# Predictions of a model fitted to DFT for possibly hypothetical materials (not first-principles results)

* amorphous P0.7Y0.3O1.6N0.4 on 4H-SiC: ML-r2SCAN with hybrid band edges (remark: a learned potential made the glass; this method failed a lab check) barrier height for electrons going from the semiconductor to the insulator 3.06 eV